Neural-network predictions for possibly hypothetical materials (not calculations)

According to ML-r²SCAN, monoclinic CHN₅O₂(001) [P2₁, monoclinic] (from the bulk band edges) has an ionization potential of 7.69 eV. At the ML-r²SCAN level, triclinic AgHg₂AlSe₄(111) [P1, triclinic] shows an ionization potential of 5.73 eV. According to ML-r²SCAN, Zn₁₄.₈Sn₁₄.₄Ga₆Al₄.₈O₅₉.₉ glass (remark: a learned potential made the glass) has a zero-frequency dielectric constant of 13.4. According to ML-r²SCAN, rhombohedral B₅CN₄(0001) [R3m, rhombohedral] has a vacuum work function of 5.90 eV. At the ML model of a learned potential level, silicon-arsenic-selenium glass (19 at.% Si, 10 at.% As and 71 at.% Se) shows a density ρ of 3.50 g/cm3. According to ML-r2SCAN+U, BaMn2Si2O7 [C2/c] has an estimated Eg of 3.23 eV. At the ML-r²SCAN level, orthorhombic CrRu₃B₂(010) [Fmm2, orthorhombic] shows a ΔE_F* (r2SCAN) of -1.22 eV. At the ML-HSE06 level, triclinic Gd₂NI₃ [P1̄, triclinic] shows an estimated Eg of 3.30 eV.